Estimated by a model fitted to DFT

Sr(111) in contact with RhSi(001) by surrogate r2SCAN+rVV10 (remark: this method has passed no lab check, and failed one on pairs that react) => interfacial work of separation 1.97 J m⁻²
cubic Rh(100) grown on monoclinic LaTaO4(001) by surrogate r2SCAN+rVV10 (remark: this method failed a lab check: work of separation) => interfacial work of separation 1.12 J m⁻²